{"compound": "(210)-oriented cubic MgHgTe2 surface", "space_group": "F-43m", "system": "from the bulk band edges", "method": "ML-hybrid DFT (HSE06)", "IP [eV]": 5.9}